According to ML-r²SCAN+rVV10 with HSE06 band edges, β-Co(110) on top of NaF(100) (remark: this method failed a lab check) has an n-type barrier height of 3.00 eV.
At the ML-r²SCAN+rVV10 with HSE06 band edges level, Cu6Sn5(001) on top of MgGeO3(110), lattice match 2 (remark: this method failed a lab check) shows an n-type barrier height of 0.52 eV.
According to ML-r²SCAN+rVV10 with HSE06 band edges, TaRu(110) on top of AlF3(0001), lattice match 2 (remark: this method failed a lab check) has an n-type barrier height of 3.30 eV.
At the ML-r²SCAN+rVV10 with HSE06 band edges level, Nb4N5(100) on top of BiS2(110) (remark: this method failed a lab check) shows an n-type barrier height of 0.36 eV.
At the ML-r²SCAN+rVV10 with HSE06 band edges level, ZrRu(100) on top of SnO2(110) (remark: this method failed a lab check) shows an n-type barrier height of -0.61 eV.
According to ML-r²SCAN+rVV10 with HSE06 band edges, Pnma IrSi(101) on I-4 Cu2ZnGeTe4(001) (remark: this method failed a lab check) has an n-type barrier height of 0.10 eV.
According to ML-r²SCAN+rVV10 with HSE06 band edges, YPt2(110) on top of InGa3N4(010) [wurtzite (11-20)] (remark: this method failed a lab check) has an n-type barrier height of 0.49 eV.
According to ML-r²SCAN+rVV10 with HSE06 band edges, ThGe(100) on top of cubic La2O3(110) (remark: this method failed a lab check) has an n-type barrier height of 1.13 eV.
At the ML-r²SCAN+rVV10 with HSE06 band edges level, WB2(0001) on top of trigonal GeO2(10-10) (remark: this method failed a lab check) shows an n-type barrier height of 1.02 eV.
At the ML-r²SCAN+rVV10 with HSE06 band edges level, CoGe(001) on top of InSb(110), lattice match 2 (remark: this method failed a lab check) shows an n-type barrier height of -0.13 eV.
At the ML-r²SCAN+rVV10 with HSE06 band edges level, ScPt(111) on top of Bi2Te3(0001) (remark: this method failed a lab check) shows an n-type barrier height of -0.65 eV.
At the ML-r²SCAN+rVV10 with HSE06 band edges level, Co2Si(100) on top of Ba2SiO4(001) [I4/mmm] (remark: this method failed a lab check) shows an n-type barrier height of 1.95 eV.
At the ML-r²SCAN+rVV10 with HSE06 band edges level, Nb(110) on top of KMgF3(100) (remark: this method failed a lab check) shows an n-type barrier height of 3.33 eV.
At the ML-r²SCAN+rVV10 with HSE06 band edges level, hexagonal NbN(10-12) on top of Ge2ON2(110) (remark: this method failed a lab check) shows an n-type barrier height of 1.09 eV.
According to ML-r²SCAN+rVV10 with HSE06 band edges, FeAl3Si2(100) on top of RbErS2(10-14) (remark: this method failed a lab check; 4f levels left out) has an n-type barrier height of 0.71 eV.
At the ML-r²SCAN+rVV10 with HSE06 band edges level, hexagonal NbN(10-10) on top of PtS2(0001) (remark: this method failed a lab check) shows an n-type barrier height of 0.85 eV.